Surrogate-model predictions

Formula & Symmetry & System & Method & Migration barrier [eV] \\
\hline
SiC & P6_3mc & C-vacancy-assisted migration of C-site F, 4H, charge state +1 & ML-estimated r2SCAN & 3.71 \\
HfO2 & P2_1/c & O-vacancy-assisted migration of O-site Se, monoclinic, charge state +2 & ML-predicted r2SCAN & 2.69 \\
Si & - & C diffusing interstitially, charge state -2 & ML-estimated HSE06 & 0.72 \\